# Properties predicted by machine learning for materials that may not exist (not simulated directly)

Q: What does an ML model of a learned potential give for amorphous Mg18Ge16Se66?
A: The density is 3.87 g cm⁻³.

Q: What does an ML model of a learned potential give for glassy Ge–Si–Sb–Se (40 at.% Ge, 20 at.% Si, 11 at.% Sb and 29 at.% Se)?
A: The density is 4.47 g cm⁻³.

Q: What does an ML model of a learned potential give for glassy silicon titanium magnesium oxide (Ti/(Si+Ti+Mg) = 0.31, Mg/(Si+Ti+Mg) = 0.08)?
A: The density is 2.66 g cm⁻³.

Q: What does an ML model of a learned potential give for glassy Ge–Si–As–Se (11 at.% Ge, 33 at.% Si, 29 at.% As and 27 at.% Se)?
A: The density is 3.90 g cm⁻³.

Task: estimate the ML model of a learned potential result for glassy aluminum silicon lanthanum magnesium oxide (Si/(Al+Si+La+Mg) = 0.32, La/(Al+Si+La+Mg) = 0.19, Mg/(Al+Si+La+Mg) = 0.16).
Answer: density 3.52 g cm⁻³

Task: estimate the ML model of a learned potential result for amorphous Se90La10 oxide.
Answer: density 3.91 g cm⁻³

Q: What does an ML model of a learned potential give for glassy Ge–Sb–Te–S (9 at.% Ge, 24 at.% Sb, 61 at.% Te and 6 at.% S)?
A: The density is 5.69 g cm⁻³.

Q: What does an ML model of a learned potential give for amorphous Si59Ti41 oxynitride with 8% N?
A: The density is 2.87 g cm⁻³.

Q: What does an ML model of a learned potential give for amorphous Y81Ta13As6 oxide?
A: The density is 5.37 g cm⁻³.

Task: estimate the ML model of a learned potential result for glassy silicon scandium yttrium oxide (Sc/(Si+Sc+Y) = 0.21, Y/(Si+Sc+Y) = 0.15).
Answer: density 2.95 g cm⁻³

Task: estimate the ML model of a learned potential result for amorphous As62Sr38 oxide.
Answer: density 4.06 g cm⁻³

Task: estimate the ML model of a learned potential result for amorphous As17Ge19Se35S29.
Answer: density 3.45 g cm⁻³